Estimates, from a fitted model

For each compound: ML-estimated isotropic shear modulus [GPa]; ML-estimated melting point T_m [kelvins]; ML-estimated bulk modulus [GPa]
Mg2.81Mn0.19Sb1.4925Bi0.4975Te0.01 (P-3m1), 17 1117 42
H2AlN, 32 822 35
W₀.₇₅Ni₀.₂₅C, 170 2299 350
CsInW₃O₈, 59 1707 120
Al₁₁.₁Ge₃₀.₉Si₄Yb₈ (Pm-3n), 41 1039 79
NaCoAg₂C₃O₇, 21 875 58
Mo0.7Nb0.3C0.98 (Fm-3m), 210 2838 330
Cs₆MgHg₉S₁₃, 11 991 26
Co₀.₉₂Au₀.₀₈, 76 1587 180
PbFe(GeO₃)₂, 44 1362 100
GdGe2Si2, 46 1249 80
V₂Sc, 26 1597 100
MoMnRe, 110 2125 280
S₄O₇ (P-1), 5.8 254 9
Cr₂YC (P6₃/mmc), 71 1798 140
K3Au2Br2F15, 8 496 18